Estimates, from a fitted model

Columns: ML-estimated band gap [eV]; ML-estimated highest phonon frequency [cm⁻¹]; ML-estimated enthalpy of formation [eV per atom]
Dy(GaS2)3 is 2.77 403 -1.3
Pb<sub>0.71</sub>Ge<sub>0.29</sub>Se is 0.34 86.7 -0.44
Si<sub>0.9</sub>Ga<sub>0.1</sub>C is 2.76 897 -0.31
Nd<sub>2</sub>Te<sub>4</sub>Sn is 0.48 143 -1.2
Mg<sub>2</sub>LaSb<sub>2</sub> is 0.73 251 -0.8
Ce<sub>0.6</sub>Sm<sub>0.4</sub>N is 1.07 495 -1.8
Mn0.28TePb0.72 is 0.52 118 -0.38
Y0.99Ce0.01PO4 is 8.55 1060 -3.4
K<sub>2</sub>RbDy<sub>5</sub>O<sub>9</sub> is 5.16 606 -3.3
SrO<sub>3</sub>H<sub>4</sub> is 6.30 3937 -1.7
BaInBiSe<sub>4</sub> is 1.39 214 -1.0
RbDy(RuO<sub>3</sub>)<sub>2</sub> is 0.40 706 -2.0
trigonal LiInP<sub>1.97</sub>Ge<sub>0.03</sub>Se<sub>6</sub> (P-31c) is 2.00 520 -0.50
Hf0.25Zr0.75Cl4 (I41/amd) is 4.50 411 -2.0
Ag<sub>0.98</sub>H<sub>0.02</sub>CNO is 4.02 2302 -0.24
C<sub>0.99</sub>N<sub>0.01</sub> is 4.60 1406 -0.02